Surrogate-model predictions

Pm-3m TbHg(100) on Ibam SiSe2(010) was studied in estimated r2SCAN+rVV10 (remark: this method failed a lab check: work of separation), where its separation work equals 2.41 J m⁻².